ML estimates for possibly hypothetical materials (not first-principles results):

We ran ML-HSE06 on tetragonal Se5 Sn4 (I4/m) and found that its predicted electronic band gap is 0.00 eV. When Ti2GaSb (P42/mmc) is calculated with ML-r2SCAN, the predicted electronic band gap is 0.00 eV. When a Ga$_{0.6875}$In$_{0.3125}$Sb/Al$_{0.25}$Ga$_{0.75}$As$_{0.25}$Sb$_{0.75}$ heterostructure grown on InP(001) is calculated with ML-HSE06 + SOC (remark: this method failed a lab check), the CBO (Al$_{0.25}$Ga$_{0.75}$As$_{0.25}$Sb$_{0.75}$ relative to In$_{0.3125}$Ga$_{0.6875}$Sb) is 0.19 eV. We ran ML-r2SCAN+rVV10 on a ThN(100) [Fm$\bar{3}$m]/Nd$_{2}$O$_{3}$(0001) [P$\bar{3}$m1] stack (remark: this method failed a lab check) and found that its W$_{sep}$ is 1.39 J m-2. We ran ML-r2SCAN with HSE06's shift on amorphous MgO-BaO (molar ratio 73:27) (remark: a learned potential made the glass; this method failed a lab check) and found that its predicted Tauc gap energy E$_{T}$ is 4.25 eV. When amorphous Si$_{0.72}$Al$_{0.22}$Ta$_{0.06}$O$_{1.06}$N$_{0.57}$ is calculated with an ML model of a learned potential, the density is 3.08 g cm⁻³. We ran ML-r2SCAN on a dilute Ga solute in Ir (Fm-3m) and found that its enthalpy of dissolution of the solute from its elemental form is -0.46 eV. When orthorhombic Pd6 Si1 Zn5 (Immm) is calculated with ML-r2SCAN, the shear modulus G is 44.5 GPa. When the single-layer SnSe$_{2}$/Rh(111) interface is calculated with ML-r2SCAN+rVV10 with HSE06 band edges (remark: this method failed a lab check), the Schottky barrier height for electrons is 0.12 eV. We ran ML-r2SCAN+rVV10 on the (010) surface of PbPdAu2 (Cmcm) and found that its surface formation energy is 0.87 J m-2. When a Nb$_{3}$Pt(100) [Pm$\bar{3}$n]/FePd(001) [P4/mmm] stack is calculated with ML-r2SCAN+rVV10 (remark: this method failed a lab check), the W$_{sep}$ is 4.64 J m-2. We ran ML-r2SCAN on CuZn2O3 (P-6c2) (temperature: 300) and found that its isotopically pure average lattice thermal conductivity at 300 K (r2SCAN, BTE) is 20.8 W/(m·K).